{"formula": "InLa3N", "sg": "Cmcm, No. 63", "xc": "ML-r²SCAN", "remark": "without LO-TO splitting", "maximum zone-center phonon frequency (no LO-TO splitting) [1/cm]": 331}
{"formula": "SrAu2SnSe4", "sg": "P-1", "xc": "ML-r2SCAN+rVV10", "remark": "without LO-TO splitting", "maximum zone-center phonon frequency (no LO-TO splitting) [1/cm]": 246}
{"formula": "VMgDy3S7", "sg": "P63, No. 173", "xc": "ML-r²SCAN", "remark": "without LO-TO splitting", "maximum zone-center phonon frequency (no LO-TO splitting) [1/cm]": 400}
{"formula": "Ga8GeO14", "sg": "Pmc21, No. 26", "xc": "ML-r²SCAN", "remark": "without LO-TO splitting", "maximum zone-center phonon frequency (no LO-TO splitting) [1/cm]": 885}
{"formula": "La3B", "sg": "Pnma", "xc": "ML-r²SCAN", "remark": "without LO-TO splitting", "maximum zone-center phonon frequency (no LO-TO splitting) [1/cm]": 338}
{"formula": "Co3FeCa4Ge4", "sg": "I41md, No. 109", "xc": "ML-r²SCAN", "remark": "without LO-TO splitting", "maximum zone-center phonon frequency (no LO-TO splitting) [1/cm]": 275}
{"formula": "MgSnS3O12", "sg": "R3c, No. 161", "xc": "ML-r²SCAN", "remark": "without LO-TO splitting", "maximum zone-center phonon frequency (no LO-TO splitting) [1/cm]": 1363}
{"formula": "CsAgF3", "sg": "I4/mcm", "xc": "ML-PBEsol+U", "remark": "without LO-TO splitting", "maximum zone-center phonon frequency (no LO-TO splitting) [1/cm]": 413}
{"formula": "Be2SrSi2O7", "sg": "Pmn21, No. 31", "xc": "ML-r²SCAN", "remark": "without LO-TO splitting", "maximum zone-center phonon frequency (no LO-TO splitting) [1/cm]": 1112}
{"formula": "Ca2BaSbP", "sg": "P4mm, No. 99", "xc": "ML-r2SCAN+rVV10", "remark": "without LO-TO splitting", "maximum zone-center phonon frequency (no LO-TO splitting) [1/cm]": 285}
{"formula": "Mn5Si2Ru3Se15", "sg": "P2/m", "xc": "ML-r2SCAN+U", "remark": "without LO-TO splitting", "maximum zone-center phonon frequency (no LO-TO splitting) [1/cm]": 392}
{"formula": "SeMoO6", "sg": "P1, No. 1", "xc": "ML-r2SCAN+U", "remark": "without LO-TO splitting", "maximum zone-center phonon frequency (no LO-TO splitting) [1/cm]": 1018}